## Sb5Te (space group P4/mmm), (001) surface
ML-r2SCAN results
γ_surf: 0.2 J m-2

## Cu (111) bonded to scheelite-type PbWO4 (101)
ML-r²SCAN+rVV10 with HSE06 band edges results
ΦBn: 2.0 eV